Estimates for ideal, clean interfaces

1. rock-salt KI(100) on cubic PbSe(100): ML-r2SCAN+rVV10 separation work 0.2 J/m^2
2. C15 MgCu2(100) on cubic V3Sn(100): ML-r2SCAN+rVV10 separation work 3.5 J/m^2
3. C15 YNi2(111) on cubic PbSe(111): ML-r2SCAN+rVV10 (remark: this method failed a lab check: work of separation) separation work 2.7 J/m^2
4. I4/mmm TiAl3(001) on Pm-3m NdCd(111): ML-r2SCAN+rVV10 separation work 2.4 J/m^2